Predictions of a model fitted to DFT for materials that may not exist (not simulated directly):

Q: What does ML-r²SCAN give for the PtSn$_2$/InAlP$_2$(001) interface?
A: The γ$_{int}$ is 0.77 J/m^2.

Q: What does ML-r2SCAN+rVV10 with HSE06 band edges give for cubic tin telluride (100)/titanium dioxide (101) [P4$_2$/mnm]?
A: The valence band discontinuity ΔE$_v$ (positive if higher in SnTe) is 3.18 eV.

Task: estimate the ML-HSE result for Bi$_7$Ti$_4$NaBr$_2$O$_{18}$ (P$\bar{1}$, triclinic).
Answer: estimated energy gap 3.38 eV

Q: What does ML-r²SCAN give for Ca$_{15}$La$_2$Y$_3$Te$_{18}$Pd$_{24}$ (Immm, orthorhombic)?
A: The plasma frequency ω$_p$ is 1.93 eV.

Task: estimate the ML-HSE06 + spin-orbit coupling result for the interface of Zn$_x$Cd$_{1-x}$Se (x = 0.25) with Al$_x$Ga$_{1-x}$As (x = 0.4375), pseudomorphic on InSb(110) (remark: this method failed a lab check).
Answer: valence band discontinuity ΔE$_v$ (positive if higher in Zn$_{0.25}$Cd$_{0.75}$Se) -0.81 eV

Task: estimate the ML-r2SCAN with HSE06 band edges result for the strontium monosilicide/O-terminated diamond(100) interface (remark: this method failed a lab check).
Answer: n-type barrier height 3.22 eV

Q: What does ML-r2SCAN+D3 give for amorphous Sb$_{34}$Se$_{66}$ (remark: a learned potential made the glass)?
A: The estimated band gap excluding tail states is 1.12 eV.

Q: What does ML-r²SCAN give for SnZn$_2$Co (P4$_2$/mnm, tetragonal)?
A: The plasma frequency ω$_p$ is 3.12 eV.

Task: estimate the ML-r²SCAN result for a LaOF(101) slab (Pnma, orthorhombic).
Answer: surface energy σ 0.76 J/m^2

Q: What does ML-r²SCAN give for DySeO$_3$Cl (Pnma, orthorhombic)?
A: The m$_e$* is 3.7 mₑ.

Q: What does an ML model of the study of adsorption in HSE06 (starting from r2SCAN+rVV10's structures) give for an Au$_2$Hf(100) slab (Immm, orthorhombic)?
A: The HSE06 ΔE$_{ads}$(S) is -2.42 eV.

Q: What does ML-r²SCAN give for the (0001) surface of ScHf2C3 (P-3m1)?
A: The workfunction is 3.16 eV.